## Pm-3n V3Sb(111)/P-3m1 CaZn2P2(0001) stack
ML-r2SCAN+rVV10 with HSE06 band edges results
remark: this method failed a lab check
Ec − EF at the interface: 0.80 eV

## non-crystalline Se-Sb-S (30 at.% Sb and 14 at.% S, balance Se)
ML-r2SCAN+rVV10 results
remark: a learned potential made the glass
density (d): 4.82 g cm⁻³

## BaCuH (P4/nmm), (112) surface
ML-r2SCAN results
vacuum work function: 2.11 eV

## hafnium titanium oxide (HfTiO) (No. 65), (010) surface plane
ML-r2SCAN results
vacuum work function: 3.72 eV

## PaAsO5 (No. 85)
ML-r2SCAN+U results
rigidity modulus: 59 GPa

## 1T-TaS2–h-BN monolayer interface
ML-r2SCAN+rVV10 with HSE06 band edges results
remark: this method failed a lab check
Ec − EF at the interface: 3.93 eV

## amorphous Si85Mg15 oxynitride with 6% N
ML-r2SCAN results
remark: a learned potential made the glass
energy of formation (E_form): -2.77 eV atom⁻¹

## Ac-Tl-In compound Ac2TlIn (No. 225), (210) surface plane
ML-r2SCAN results
γ_surf: 0.77 J m⁻²

## tantalum (No. 229), Rh at infinite dilution
ML-r2SCAN results
enthalpy of solution from the pure element: -1.49 eV

## P-3m1 La2O3(01-11)/I4/mmm BaO2(001) interface
ML-r2SCAN+rVV10 with HSE06 band edges results
valence band offset Ev(La2O3) − Ev(BaO2): -0.32 eV

## non-crystalline AlTeON (37.1 at.% Al, 7.1 at.% Te, 27.9 at.% O and 27.9 at.% N)
ML-r2SCAN+rVV10 results
remark: a learned potential made the glass
elastic modulus: 165 GPa

## WSi2 on top of GaAs(001)
ML-r2SCAN results
specific interface energy γi: 2.07 J m⁻²

## non-crystalline HfMgON (26.7 at.% Hf, 14.4 at.% Mg, 41.2 at.% O and 17.7 at.% N)
ML-r2SCAN with HSE06's shift results
remark: a learned potential made the glass; this method failed a lab check
predicted Tauc-plot optical bandgap: 3.79 eV

## Sc(0001)/NaTaO3(120) interface
ML-r2SCAN+rVV10 with HSE06 band edges results
Ec − EF at the interface: -0.12 eV

## In-Sn-Bi compound In6SnBi4 (No. 187)
ML-r2SCAN+rVV10 results
E_f: 0.08 eV atom⁻¹

## barium hafnium telluride (BaHf4Te8) (No. 166)
ML-HSE06 results
predicted bandgap energy: 0.00 eV